Al3As2O6Pt in P6_3/mmc was studied in ML-DFT-r2SCAN, where its shear modulus equals 94 GPa.
Within ML-DFT-r2SCAN, the AlBa4Cs8Ga3(001) surface in P2_1/c is found to have a work function of 1.8 eV.
BaBe4Ga2MnSe9 in C2/m was studied in ML-r2SCAN+rVV10, without spin-orbit coupling, averaged at 300 K, over all directions, where its mean hole mass equals 1.6 mₑ.
Ga3La5Ni in P2_1/c was studied in ML-DFT-r2SCAN, where its formation energy equals -0.5 eV/atom.
Within ML-r2SCAN with HSE06's shift, amorphous La54Ta33Hf13 oxide (remark: a learned potential made the glass; this method failed a lab check) is found to have an estimated Tauc gap of 5.1 eV.
Within ML-DFT-r2SCAN, a film of crystalline IrMo on a-Al2O3, interfacial oxygen 4.5 nm⁻² (remark: a learned potential made the glass) is found to have a unrelaxed work of separation of 2.2 J/m².
Within ML-DFT-r2SCAN, non-crystalline SiO2-MgO-Ta2O5 (30.1 mol% MgO and 3.6 mol% Ta2O5, balance SiO2) (remark: a learned potential made the glass) is found to have a formation energy of -2.9 eV/atom.
Within ML-DFT-r2SCAN, In4Mg in I4/mmm is found to have a phonon-limited resistivity at 300 K of 12 μΩ cm.
Within ML-HSE06 + SOC, In0.75Ga0.25As/In0.9375Ga0.0625As0.5P0.5 on GaAs(001) (remark: this method failed a lab check) is found to have a hole barrier from the first layer into the second of 0.2 eV.
non-crystalline Ge24Sb12Se21Te43 was studied in ML-r2SCAN with HSE06's shift (remark: a learned potential made the glass; this method failed a lab check), where its estimated Tauc gap equals 0.8 eV.
Ba2Se2SiTe2 in P2_1 was studied in ML-DFT-HSE06, where its electronic permittivity equals 5.5.
Ga4Mg13Y13 in Pnnm was studied in ML-DFT-r2SCAN, where its estimated band gap equals 0.0 eV.